Surrogate-model predictions for known or invented materials (not first-principles results):

Q: What does ML-DFT (r2SCAN) give for the (110) surface of ZrTi2Pd9 (P4/mmm)?
A: The surface energy is 2.00 J/m².

Q: What does ML-DFT (r2SCAN) give for amorphous Al40Ti30Si30 oxynitride with 31% N (remark: a learned potential made the glass)?
A: The formation energy is -2.40 eV/atom.

Q: What does ML-r²SCAN+rVV10 with HSE06 band edges give for a CuPd(110) coating on Sr-terminated SrHfO3(010) (orthorhombic perovskite structure)?
A: The electron barrier is 3.03 eV.

Task: estimate the ML-r²SCAN+rVV10 result for I4/mcm W5Si3(101) on Fd-3m LaRu2(111) (remark: this method failed a lab check).
Answer: work of separation 3.70 J/m²

Q: What does ML-r²SCAN with HSE06 band edges give for Zr3Cu4Si2/AlGaN2(000-1) (remark: this method failed a lab check)?
A: The electron barrier is 1.86 eV.

Q: What does ML-r²SCAN+rVV10 give for trigonal CaO2H2(0001) on cubic AlP(110) (remark: this method failed a lab check)?
A: The work of separation is 0.29 J/m².

Q: What does ML-HSE06 + SOC give for the junction between Zn0.625Cd0.375Se and InP0.875Sb0.125, (110) orientation, at the in-plane lattice constant of AlAs (remark: this method failed a lab check)?
A: The hole barrier from the first layer into the second is -0.89 eV.

Q: What does ML-r²SCAN+rVV10 give for TaI3Cl (C2/m)?
A: The mean lattice thermal conductivity with one isotope of each element at 300 K by the Boltzmann equation in r2SCAN is 1.60 W/(m K).